{"compound": "intermetallic LaYNiCu", "space_group": "Amm2", "method": "ML-DFT (r2SCAN)", "incompressibility [GPa]": 63}
{"compound": "Au2PdGe (gold palladium germanide)", "space_group": "P4/mmm", "method": "ML-DFT (r2SCAN)", "plasma frequency ω_p [eV]": 5.99}
{"compound": "K2CaGe2O6", "space_group": "C2/m", "method": "ML-DFT (r2SCAN)", "electron effective mass m* [m₀]": 0.47}
{"compound": "amorphous Si–Mg–Sr–O–N (26.9 at.% Si, 5.8 at.% Mg, 5.8 at.% Sr, 54.2 at.% O and 7.4 at.% N)", "method": "ML-DFT (r2SCAN)", "remark": "a learned potential made the glass", "estimated E_gap (incl. tail states) [eV]": 3.77}
{"compound": "AgInSe2 (silver indium selenide)", "space_group": "I-42d", "system": "selenium on the indium site", "method": "ML-r²SCAN with HSE06 band edges", "remark": "further charges may be stable", "(0/-1) charge transition level above the VBM [eV]": 0.68}
{"compound": "amorphous K49Sb16S35", "method": "ML-r²SCAN with HSE06's shift", "remark": "a learned potential made the glass; this method failed a lab check", "estimated optical band gap (Tauc) [eV]": 2.10}
{"compound": "BaSb2F12", "space_group": "P1", "method": "ML-DFT (r2SCAN)", "remark": "without LO-TO splitting", "highest Γ-point phonon frequency [cm^-1]": 678}
{"compound": "ZrNbTc", "space_group": "Pmma", "method": "ML-DFT (r2SCAN)", "estimated energy gap [eV]": 0.00}
{"compound": "Ti2S3 (titanium sulfide)", "space_group": "P1", "method": "ML-DFT (r2SCAN)", "clamped-ion permittivity ε_∞ computed with the r2SCAN functional": 15.6}
{"compound": "Cr3Se4", "space_group": "P-3m1", "method": "ML-hybrid DFT (HSE06)", "estimated energy gap [eV]": 0.00}
{"compound": "hafnium(0001) contact to 1L platinum disulfide", "method": "ML-r²SCAN+rVV10", "unrelaxed work of adhesion [J m-2]": 4.92}
{"compound": "Ga2TeSeO", "space_group": "Cc", "method": "ML-r²SCAN+rVV10", "remark": "without LO-TO splitting", "highest Γ-point phonon frequency [cm^-1]": 629}